Estimates for ideal, clean interfaces

We ran estimated r2SCAN+rVV10 on R-3m NaHoS2(10-14) on P4/nmm AgLaOS(102) and found that its W_sep is 1.02 J/m2.
When Fm-3m NdTe(100) on Fm-3m Ar(111) is calculated with estimated r2SCAN+rVV10 (remark: this method failed a lab check: work of separation), the W_sep is 0.14 J/m2.
When tetragonal SrS2(001) grown on rock-salt LiF(100) is calculated with estimated r2SCAN+rVV10, the W_sep is 0.22 J/m2.
We ran estimated r2SCAN+rVV10 on Ag(111) in contact with WO3(001) (monoclinic tungsten trioxide structure) (remark: this method failed a lab check: a work of adhesion's change between two substrates) and found that its W_sep is 0.66 J/m2.
We ran estimated r2SCAN+rVV10 on tetragonal Ta5Ge3(110) grown on orthorhombic SrN6(011) (remark: this method failed a lab check: work of separation) and found that its W_sep is 1.45 J/m2.
We ran estimated r2SCAN+rVV10 on SiO2(101) (P4_12_12) grown on cubic Rb2O(111) and found that its W_sep is 1.19 J/m2.
When Pm-3m CuAu3(110) on Fm-3m Pd(110) is calculated with estimated r2SCAN+rVV10, the W_sep is 3.98 J/m2.
When rhombohedral Y2C(0001) grown on hexagonal Mg(0001) is calculated with estimated r2SCAN+rVV10, the W_sep is 1.72 J/m2.